PuLaCl6 (P-6) by ML-r²SCAN+rVV10 shifted to the HSE06 gap → refractive index at 589 nm (across c) 1.86